terbium tantalate (C2/c) by ML-DFT (r2SCAN) (remark: 4f levels left out) => first-order pressure coefficient of the electronic gap -2 meV/GPa
SnCs2Te4 (Pnma) by ML-r²SCAN+rVV10 => first-order pressure coefficient of the electronic gap -59 meV/GPa
Ni2CuF6 (P42/mnm) by ML-r²SCAN+U => first-order pressure coefficient of the electronic gap -7 meV/GPa
TlSc2PrP2S10 (P3) by ML-r²SCAN+rVV10 (remark: 4f levels left out) => first-order pressure coefficient of the electronic gap -55 meV/GPa
MgBa2As2 (Cmc21) by ML-r²SCAN+rVV10 => first-order pressure coefficient of the electronic gap -27 meV/GPa
Ca5Ge2N6 (C2/c) by ML-DFT (r2SCAN) => first-order pressure coefficient of the electronic gap 48 meV/GPa
MnNb2O6 (Pbcn) by ML-r²SCAN+U => first-order pressure coefficient of the electronic gap -49 meV/GPa
YBa2SbO6 (R-3) by ML-DFT (r2SCAN) => first-order pressure coefficient of the electronic gap 79 meV/GPa
Al2SiO5 (Pm) by ML-DFT (r2SCAN) => first-order pressure coefficient of the electronic gap 45 meV/GPa
RbSr3SbO6 (R-3c) by ML-DFT (r2SCAN) => first-order pressure coefficient of the electronic gap 65 meV/GPa
S7H13Cl3CaSb2 (Cc) by ML-r²SCAN+rVV10 => first-order pressure coefficient of the electronic gap -82 meV/GPa
GaB7O12 (P21) by ML-DFT (r2SCAN) => first-order pressure coefficient of the electronic gap 83 meV/GPa
BeGeO3 (R-3c) by ML-DFT (r2SCAN) => first-order pressure coefficient of the electronic gap 58 meV/GPa
CrGaSe3 (Pnma) by ML-DFT (r2SCAN) => first-order pressure coefficient of the electronic gap -5 meV/GPa
Ca7Ba6F26 (Immm) by ML-DFT (r2SCAN) => first-order pressure coefficient of the electronic gap 65 meV/GPa
NaInBr4 (P2/c) by ML-r²SCAN+rVV10 => first-order pressure coefficient of the electronic gap -5 meV/GPa
Zr5O2N4I4 (P-3m1) by ML-r²SCAN+rVV10 => first-order pressure coefficient of the electronic gap -6 meV/GPa
AuLaBaTeSe2 (Cmcm) by ML-r²SCAN+rVV10 => first-order pressure coefficient of the electronic gap 20 meV/GPa
Ge18H18Eu2Br2O22 (P-1) by ML-r²SCAN+rVV10 => first-order pressure coefficient of the electronic gap 0 meV/GPa
InAgGeO4 (I-4) by ML-r²SCAN+rVV10 => first-order pressure coefficient of the electronic gap -37 meV/GPa
CaPdC2O6 (R-3) by ML-DFT (r2SCAN) => first-order pressure coefficient of the electronic gap 10 meV/GPa
V3AuF6 (P21/c) by ML-r²SCAN+U => first-order pressure coefficient of the electronic gap 9 meV/GPa
Ag4CoF7 (P-1) by ML-r²SCAN+U => first-order pressure coefficient of the electronic gap -24 meV/GPa
SnAg2Te2Se (Cmc21) by ML-r²SCAN+rVV10 => first-order pressure coefficient of the electronic gap 30 meV/GPa
HfCrO6 (I4/mmm) by ML-r²SCAN+U => first-order pressure coefficient of the electronic gap -7 meV/GPa
C13H10CdFNO5 (P-1) by ML-r²SCAN+rVV10 => first-order pressure coefficient of the electronic gap -85 meV/GPa
Ca4AlH8Rh (P-1) by ML-DFT (r2SCAN) => first-order pressure coefficient of the electronic gap -5 meV/GPa
NbPbO3F (P21/c) by ML-r²SCAN+rVV10 => first-order pressure coefficient of the electronic gap -50 meV/GPa
Co7Na3O14 (Cm) by ML-r²SCAN+U => first-order pressure coefficient of the electronic gap -13 meV/GPa
MgNb6O11 (P63/mmc) by ML-r²SCAN+U => first-order pressure coefficient of the electronic gap -3 meV/GPa
ReNa2F6 (P63mc) by ML-r²SCAN+U => first-order pressure coefficient of the electronic gap -7 meV/GPa
Cr5Ba5O14 (C2/m) by ML-r²SCAN+U => first-order pressure coefficient of the electronic gap -5 meV/GPa